# Machine-learning estimates for possibly hypothetical materials (not calculations)

Al9Fe8Si2B8 in R3; ML-r2SCAN; bulk modulus: 176 GPa